CdNiGe2O6 (space group C2/c)
functional: ML-r2SCAN+U and HSE06
phonon contribution to the static permittivity: 5.4

AgMnRhO4 (space group Imma)
functional: ML-PBEsol+U
phonon contribution to the static permittivity: 4.9

Ba3NiTa2O9 (barium nickel tantalate) (space group P-3m1)
functional: ML-r2SCAN+U and HSE06
phonon contribution to the static permittivity: 23.1

KY(CO3)2 (potassium yttrium carbonate) (space group C2/c)
functional: ML-r²SCAN
phonon contribution to the static permittivity: 4.9